A fitted model's guesses for materials that may not exist (not first-principles results):

[ML-r2SCAN] solid solution of oxygen in molybdenum at a temperature of 400 K: free energy of segregation to grain boundaries = -2.7 eV
[ML-r2SCAN] solid solution of iodine in iridium at a temperature of 750 K: free energy of segregation to grain boundaries = -1.8 eV
[ML-r2SCAN] solid solution of carbon in aluminum at a temperature of 500 K: free energy of segregation to grain boundaries = -0.5 eV
[ML-r2SCAN] S in Rh at 800 K: free energy of segregation to grain boundaries = -1.5 eV
[ML-r2SCAN] Ru in Au at 400 K: free energy of segregation to grain boundaries = -0.1 eV
[ML-r2SCAN] Cu in Ti at 650 K: free energy of segregation to grain boundaries = -0.4 eV
[ML-r2SCAN] solid solution of tin in aluminum at a temperature of 850 K: free energy of segregation to grain boundaries = -0.6 eV
[ML-r2SCAN] solid solution of ruthenium in molybdenum at a temperature of 750 K: free energy of segregation to grain boundaries = -0.9 eV
[ML-r2SCAN] vanadium in hexagonal close-packed cobalt at 500 K: free energy of segregation to grain boundaries = -0.2 eV
[ML-r2SCAN] solid solution of manganese in copper at a temperature of 450 K: free energy of segregation to grain boundaries = -0.2 eV
[ML-r2SCAN] solid solution of bismuth in ruthenium at a temperature of 900 K: free energy of segregation to grain boundaries = -1.0 eV
[ML-r2SCAN] solid solution of technetium in silver at a temperature of 650 K: free energy of segregation to grain boundaries = 0.0 eV
[ML-r2SCAN] solid solution of zirconium in aluminum at a temperature of 900 K: free energy of segregation to grain boundaries = -0.4 eV
[ML-r2SCAN] solid solution of oxygen in platinum at a temperature of 450 K: free energy of segregation to grain boundaries = -0.6 eV
[ML-r2SCAN] solid solution of indium in cobalt at a temperature of 750 K: free energy of segregation to grain boundaries = -0.7 eV
[ML-r2SCAN] solid solution of tin in tungsten at a temperature of 750 K: free energy of segregation to grain boundaries = -1.5 eV
[ML-r2SCAN] solid solution of nitrogen in titanium at a temperature of 500 K: free energy of segregation to grain boundaries = -0.1 eV
[ML-r2SCAN] Ga in Rh at 500 K: free energy of segregation to grain boundaries = -0.3 eV
[ML-r2SCAN] solid solution of oxygen in platinum at a temperature of 850 K: free energy of segregation to grain boundaries = -0.5 eV
[ML-r2SCAN] solid solution of sodium in molybdenum at a temperature of 700 K: free energy of segregation to grain boundaries = -1.1 eV
[ML-r2SCAN] solid solution of zinc in silver at a temperature of 900 K: free energy of segregation to grain boundaries = -0.1 eV
[ML-r2SCAN] solid solution of lanthanum in nickel at a temperature of 400 K: free energy of segregation to grain boundaries = -2.2 eV
[ML-r2SCAN] Br in Al at 800 K: free energy of segregation to grain boundaries = -1.6 eV
[ML-r2SCAN] solid solution of calcium in nickel at a temperature of 500 K: free energy of segregation to grain boundaries = -1.6 eV